ML estimates for real and hypothetical materials

Formula & Method & Remark & Predicted Tauc gap energy ET [eV] \\
\hline
a-Nb0.84Ti0.16O2.42 & ML-r²SCAN with HSE06's shift & a learned potential made the glass; this method failed a lab check & 4.1 \\
amorphous Zr92Ta4Ir4 oxide & ML-r²SCAN with HSE06's shift & a learned potential made the glass; this method failed a lab check & 4.6 \\
amorphous Ge33Se60Te7 & ML-r²SCAN with HSE06's shift & a learned potential made the glass; this method failed a lab check & 1.4 \\
a-S4Se87Si9 & ML-r²SCAN with HSE06's shift & a learned potential made the glass; this method failed a lab check & 1.6 \\
a-Ta0.52Bi0.26La0.22O2.02 & ML-r²SCAN with HSE06's shift & a learned potential made the glass; this method failed a lab check & 4.2 \\
a-As40Ge27Zn33 & ML-r²SCAN with HSE06's shift & a learned potential made the glass; this method failed a lab check & 0.8 \\
amorphous Fe42Ta29La26Zr3 oxide & ML-r²SCAN with HSE06's shift & a learned potential made the glass; this method failed a lab check & 4.4 \\
a-Te0.7Ta0.3 & ML-r²SCAN with HSE06's shift & a learned potential made the glass; this method failed a lab check & 1.3 \\
a-Ta0.68Nb0.21Ti0.11O2.445 & ML-r²SCAN with HSE06's shift & a learned potential made the glass; this method failed a lab check & 4.4 \\
a-Te0.64Si0.36O2 & ML-r²SCAN with HSE06's shift & a learned potential made the glass; this method failed a lab check & 3.7 \\
a-SiZrOxNy (Si:Zr = 89:11, O:N = 55:45) & ML-r²SCAN with HSE06's shift & a learned potential made the glass; this method failed a lab check & 3.9 \\
a-B0.74Si0.26O1.63 & ML-r²SCAN with HSE06's shift & a learned potential made the glass; this method failed a lab check & 8.1 \\